Surrogate-model predictions for real and hypothetical materials (not calculations).

| Formula | Symmetry | Case | Theory | Remark | Result |
|---|---|---|---|---|---|
| CrPoSe₂S₂ | #187 | (11-28) slab | ML-r²SCAN+rVV10 | - | surface energy σ 0.43 J/m2 |
| CoIr on amorphous HfSiO4 | - | - | ML-r²SCAN | a learned potential made the glass | unrelaxed work of adhesion 1.09 J/m2 |
| a-Al₀.₆₄Ca₀.₃₂Zr₀.₀₄O₁.₃₆ | - | - | ML-r²SCAN+rVV10 | a learned potential made the glass | formation energy E_f -3.30 eV atom⁻¹ |
| NiIrZn2 | P4/mmm | (111) surface | ML-r²SCAN | - | surface energy σ 1.78 J/m2 |
| Li₅BiS₄ | #10 | (11-1) slab | ML-r²SCAN | - | surface energy σ 0.33 J/m2 |
| cubic thorium dioxide (111) on top of cubic germanium telluride (100) | - | - | ML-r²SCAN+rVV10 | this method failed a lab check | work of interfacial separation 0.50 J/m2 |
| YAsP₄ | #11 | (10-1) slab | an ML model of the study of adsorption in HSE06 (starting from r²SCAN+rVV10's structures) | - | HSE06 adsorption energy of O -0.28 eV |
| Fd-3m SrPd2(110) on F-43m VFeSb(110) | - | - | ML-r²SCAN+rVV10 | this method failed a lab check | work of interfacial separation 2.70 J/m2 |